- amorphous Si75C25 at 2.476 g/cm³: ML-r2SCAN+rVV10 (remark: a learned potential made the glass) E<sub>form</sub> 0.3 eV per atom
- a-Mo<sub>70</sub>Ti<sub>26</sub>Co<sub>4</sub>: ML-r2SCAN (remark: a learned potential made the glass) E<sub>form</sub> 0.2 eV per atom
- melt-quenched amorphous B<sub>0.62</sub>Ti<sub>0.38</sub>O<sub>1.25</sub>N<sub>0.293</sub>: ML-r2SCAN+rVV10 (remark: a learned potential made the glass) E<sub>form</sub> -2.4 eV per atom
- a-Hf0.69Lu0.21Zr0.1O1.895: ML-r2SCAN+rVV10 (remark: a learned potential made the glass) E<sub>form</sub> -3.8 eV per atom
- amorphous Ge77Te17S6: ML-r2SCAN+rVV10 (remark: a learned potential made the glass) E<sub>form</sub> 0.1 eV per atom
- melt-quenched amorphous Zn<sub>30</sub>Ag<sub>26</sub>Sb<sub>44</sub>: ML-r2SCAN+rVV10 (remark: a learned potential made the glass) E<sub>form</sub> 0.2 eV per atom
- melt-quenched amorphous (P<sub>2</sub>O<sub>5</sub>)<sub>0.381</sub>(Ga<sub>2</sub>O<sub>3</sub>)<sub>0.314</sub>(SiO<sub>2</sub>)<sub>0.305</sub>: ML-r2SCAN+rVV10 (remark: a learned potential made the glass) E<sub>form</sub> -2.4 eV per atom
- melt-quenched amorphous (SnO<sub>2</sub>)<sub>0.825</sub>(In<sub>2</sub>O<sub>3</sub>)<sub>0.085</sub>(Al<sub>2</sub>O<sub>3</sub>)<sub>0.045</sub>(GeO<sub>2</sub>)<sub>0.045</sub>: ML-r2SCAN+rVV10 (remark: a learned potential made the glass) E<sub>form</sub> -1.8 eV per atom
- melt-quenched amorphous (ZnO)<sub>0.71</sub>(Ta<sub>2</sub>O<sub>5</sub>)<sub>0.168</sub>(B<sub>2</sub>O<sub>3</sub>)<sub>0.071</sub>(K<sub>2</sub>O)<sub>0.052</sub>: ML-r2SCAN+rVV10 (remark: a learned potential made the glass) E<sub>form</sub> -2.3 eV per atom
- amorphous Zn60Ga30Sn10 oxide: ML-r2SCAN+rVV10 (remark: a learned potential made the glass) E<sub>form</sub> -1.7 eV per atom
- melt-quenched amorphous (PbO)<sub>0.492</sub>(TeO<sub>2</sub>)<sub>0.415</sub>(Ta<sub>2</sub>O<sub>5</sub>)<sub>0.093</sub>: ML-r2SCAN+rVV10 (remark: a learned potential made the glass) E<sub>form</sub> -1.6 eV per atom
- melt-quenched amorphous C<sub>57</sub>H<sub>43</sub> (at.%, 1.827 g/cm3): ML-r2SCAN+rVV10 (remark: a learned potential made the glass) E<sub>form</sub> 0.1 eV per atom
- amorphous W69Si31: ML-r2SCAN (remark: a learned potential made the glass) E<sub>form</sub> 0.2 eV per atom
- melt-quenched amorphous (Ga<sub>2</sub>O<sub>3</sub>)<sub>0.786</sub>(SnO<sub>2</sub>)<sub>0.214</sub>: ML-r2SCAN+rVV10 (remark: a learned potential made the glass) E<sub>form</sub> -2.0 eV per atom
- amorphous B77H23 at 1.945 g/cm³: ML-r2SCAN+rVV10 (remark: a learned potential made the glass) E<sub>form</sub> 0.1 eV per atom
- a-Cu<sub>77</sub>Co<sub>16</sub>P<sub>7</sub>: ML-r2SCAN (remark: a learned potential made the glass) E<sub>form</sub> 0.1 eV per atom
- melt-quenched amorphous Si<sub>0.61</sub>Al<sub>0.23</sub>B<sub>0.16</sub>O<sub>0.654</sub>N<sub>0.767</sub>: ML-r2SCAN+rVV10 (remark: a learned potential made the glass) E<sub>form</sub> -1.9 eV per atom
- melt-quenched amorphous (HfO<sub>2</sub>)<sub>0.83</sub>(Lu<sub>2</sub>O<sub>3</sub>)<sub>0.111</sub>(La<sub>2</sub>O<sub>3</sub>)<sub>0.035</sub>(Ta<sub>2</sub>O<sub>5</sub>)<sub>0.023</sub>: ML-r2SCAN+rVV10 (remark: a learned potential made the glass) E<sub>form</sub> -3.7 eV per atom
- melt-quenched amorphous (Ga<sub>2</sub>O<sub>3</sub>)<sub>0.551</sub>(SnO<sub>2</sub>)<sub>0.305</sub>(In<sub>2</sub>O<sub>3</sub>)<sub>0.144</sub>: ML-r2SCAN+rVV10 (remark: a learned potential made the glass) E<sub>form</sub> -1.9 eV per atom
- melt-quenched amorphous Y<sub>0.5</sub>Ti<sub>0.26</sub>Hf<sub>0.24</sub>O<sub>0.821</sub>N<sub>0.619</sub>: ML-r2SCAN+rVV10 (remark: a learned potential made the glass) E<sub>form</sub> -2.8 eV per atom
- melt-quenched amorphous (Ta<sub>2</sub>O<sub>5</sub>)<sub>0.24</sub>(HfO<sub>2</sub>)<sub>0.425</sub>(Al<sub>2</sub>O<sub>3</sub>)<sub>0.13</sub>(ZrO<sub>2</sub>)<sub>0.205</sub>: ML-r2SCAN+rVV10 (remark: a learned potential made the glass) E<sub>form</sub> -3.4 eV per atom
- a-Fe<sub>66</sub>Nb<sub>13</sub>Co<sub>8</sub>B<sub>13</sub>: ML-r2SCAN (remark: a learned potential made the glass) E<sub>form</sub> 0.1 eV per atom
- a-Zn0.85Pb0.07In0.05Ga0.03O1.04: ML-r2SCAN+rVV10 (remark: a learned potential made the glass) E<sub>form</sub> -1.6 eV per atom
- melt-quenched amorphous (HfO<sub>2</sub>)<sub>0.663</sub>(MgO)<sub>0.267</sub>(Al<sub>2</sub>O<sub>3</sub>)<sub>0.07</sub>: ML-r2SCAN+rVV10 (remark: a learned potential made the glass) E<sub>form</sub> -3.5 eV per atom
- amorphous Fe77P12W11: ML-r2SCAN (remark: a learned potential made the glass) E<sub>form</sub> 0.1 eV per atom
- melt-quenched amorphous (SiO<sub>2</sub>)<sub>0.66</sub>(TiO<sub>2</sub>)<sub>0.34</sub>: ML-r2SCAN+rVV10 (remark: a learned potential made the glass) E<sub>form</sub> -3.0 eV per atom
- amorphous Si66P21Sr13 oxide: ML-r2SCAN+rVV10 (remark: a learned potential made the glass) E<sub>form</sub> -2.9 eV per atom
- melt-quenched amorphous La<sub>47</sub>Ge<sub>20</sub>Sb<sub>8</sub>Se<sub>25</sub>: ML-r2SCAN+rVV10 (remark: a learned potential made the glass) E<sub>form</sub> -1.3 eV per atom
- amorphous B68Mo32 oxide: ML-r2SCAN+rVV10 (remark: a learned potential made the glass) E<sub>form</sub> -2.4 eV per atom
- melt-quenched amorphous (HfO<sub>2</sub>)<sub>0.548</sub>(In<sub>2</sub>O<sub>3</sub>)<sub>0.217</sub>(SnO<sub>2</sub>)<sub>0.178</sub>(Al<sub>2</sub>O<sub>3</sub>)<sub>0.057</sub>: ML-r2SCAN+rVV10 (remark: a learned potential made the glass) E<sub>form</sub> -2.8 eV per atom
- a-Fe<sub>71</sub>Ni<sub>19</sub>C<sub>10</sub>: ML-r2SCAN (remark: a learned potential made the glass) E<sub>form</sub> 0.2 eV per atom
- melt-quenched amorphous (Nb<sub>2</sub>O<sub>5</sub>)<sub>0.429</sub>(TiO<sub>2</sub>)<sub>0.571</sub>: ML-r2SCAN+rVV10 (remark: a learned potential made the glass) E<sub>form</sub> -3.0 eV per atom